ML estimates for possibly hypothetical materials (not simulated directly).

tetragonal Mo$_3$B$_2$(100) deposited on orthorhombic Pd$_3$Te$_2$(110) was studied in ML-r2SCAN+rVV10 (remark: this method failed a lab check), where its work of separation W$_{sep}$ equals 3.49 J m-2. cubic ScAl$_3$(111) deposited on cubic antiperovskite Sr$_3$BiN(110), coincidence cell 2 was studied in ML-r2SCAN+rVV10 (remark: this method failed a lab check), where its work of separation W$_{sep}$ equals 0.77 J m-2.